Machine-learning estimates, not calculations

Compound  Symmetry  Case  Functional  Result
zinc-blende SiGe  -  Be interstitial complexed with the vanadium interstitial, an ordered alloy  surrogate HSE06  E_bind (positive = bound) for (Be_i-vanadium_i)^{••} from Be_i^{×} + vanadium_i^{••} 0.68 eV
wurtzite aluminum nitride  -  Sn_Al-Zn_Al complex  ML-predicted HSE06  E_bind (positive = bound) for (Sn_Al-Zn_Al)′′ from Sn_Al′ + Zn_Al′ -0.31 eV
monoclinic ZrO2  P21/c  C on Zr's site next to interstitial C  estimated HSE06  E_bind (positive = bound) for (C_Zr-C_i)′′ from C_Zr^{×} + C_i′′ 3.24 eV
bixbyite indium oxide  Ia-3  C_O-V_In complex  estimated HSE06  E_bind (positive = bound) for neutral pair from neutral constituents 6.47 eV
4H-silicon carbide  -  Cr_C-Ga_Si complex  ML-HSE06  E_bind (positive = bound) for (Cr_C-Ga_Si)^{•} from Cr_C^{••} + Ga_Si′ 1.56 eV
C-type yttrium oxide  -  Te_O-V_Y complex  ML-HSE06  E_bind (positive = bound) for (Te_O-V_Y)′ from Te_O^{×} + V_Y′ 5.03 eV
wurtzite gallium nitride  P63mc  Sn_Ga-C_i complex  ML-estimated HSE06  E_bind (positive = bound) for (Sn_Ga-C_i)′ from Sn_Ga^{•} + C_i′ + e⁻ 0.63 eV
2H-tungsten disulfide  -  Ga_W-Se_S complex  ML-estimated HSE06  E_bind (positive = bound) for (Ga_W-Se_S)′ from Ga_W′ + Se_S^{×} 0.02 eV
sinoite (disilicon dinitride oxide)  -  Mg_Si-V_O complex  ML-predicted HSE06  E_bind (positive = bound) for (Mg_Si-V_O)^{•} from Mg_Si′ + V_O^{••} 3.1 eV
diamond cubic silicon  -  S_Si-Fe_i complex  ML-HSE06  E_bind (positive = bound) for neutral pair from neutral constituents 0.96 eV
CuAu-I ordered InGaAs2  P-4m2  Sr on In's site next to interstitial Ni, an ordered alloy  estimated HSE06  E_bind (positive = bound) for n-type limit, EF = Ec 0.21 eV
monoclinic HfO2  P21/c  Lu on Hf's site next to interstitial Fe  ML-predicted HSE06  E_bind (positive = bound) for (Lu_Hf-Fe_i)^{•} from Lu_Hf′ + Fe_i^{••} 0.69 eV
cubic BAs  F-43m  As on B's site next to La on B's site  surrogate HSE06  E_bind (positive = bound) for (As_B-La_B)^{•} from As_B^{•} + La_B^{×} 0.02 eV
hexagonal lanthanum oxide  -  C_La-F_O complex  ML-predicted HSE06  E_bind (positive = bound) for (C_La-F_O)^{•••} from C_La^{••} + F_O^{•} 0.32 eV
HZO  Pc  K_i-O_i complex, an ordered alloy  estimated HSE06  E_bind (positive = bound) for EF = Ev + Eg/2 0.76 eV
cubic gallium arsenide  -  Cl_As-Se_As complex  estimated HSE06  E_bind (positive = bound) for (Cl_As-Se_As)^{•} from Cl_As^{×} + Se_As^{•} 0.31 eV
molybdenite (molybdenum disulfide)  P63/mmc  Li_Mo-N_i complex  ML-estimated HSE06  E_bind (positive = bound) for (Li_Mo-N_i)^{•} from Li_Mo^{×} + N_i^{•} 1.7 eV
cubic gallium antimonide  -  La_Ga-Si_Ga complex  surrogate HSE06  E_bind (positive = bound) for (La_Ga-Si_Ga)^{•} from La_Ga^{×} + Si_Ga^{•} 0.12 eV
Cu2O  Pn-3m  C on O's site next to Mg on Cu's site  ML-estimated HSE06  E_bind (positive = bound) for neutral pair from neutral constituents 1.73 eV
β-silicon nitride  P63/m  Fe_Si-Ge_Si complex  estimated HSE06  E_bind (positive = bound) for (Fe_Si-Ge_Si)′′′′ from Fe_Si′′ + Ge_Si′′ -1.4 eV
rutile titanium dioxide  -  S_O-V_Ti complex  ML-HSE06  E_bind (positive = bound) for EF = Ev + Eg/2 1.71 eV
β-gallium oxide  C2/m  Fe_Ga-N_i complex  ML-HSE06  E_bind (positive = bound) for (Fe_Ga-N_i)^{•••} from Fe_Ga^{•} + N_i^{••} -0.49 eV
romarchite (tin monoxide)  -  Cd_Sn-Mn_Sn complex  estimated HSE06  E_bind (positive = bound) for neutral pair from neutral constituents 0.3 eV
theta-alumina  -  Ga_O-N_O complex  ML-predicted HSE06  E_bind (positive = bound) for (Ga_O-N_O)′′ from Ga_O′ + N_O′ -0.17 eV